# Learned estimates of DFT results for possibly hypothetical materials

We ran ML-r2SCAN+rVV10 on P42/nmc HfO2(001) on I4/mmm SrO2(001) and found that its interface dipole is 1.15 eV.
When the Al4C3(0001)/BiGaO3(001) interface is calculated with ML-r2SCAN+rVV10, the interface dipole is -0.51 eV.
We ran ML-r2SCAN+rVV10 on the BaSnO3(110)/SnS2(0001) interface and found that its interface dipole is 0.01 eV.
When the AlGaN2(100) [wurtzite (11-20)]/ZrSiO4(110) interface is calculated with ML-r2SCAN+rVV10, the interface dipole is -0.19 eV.